Machine-learning estimates, not calculations

Q: What does surrogate HSE06 give for tellurium in place of one oxygen atom paired with a chromium interstitial in HfO2 in Pca21?
A: The binding energy (positive if they attract) (Fermi level at mid-gap) is 0.71 eV.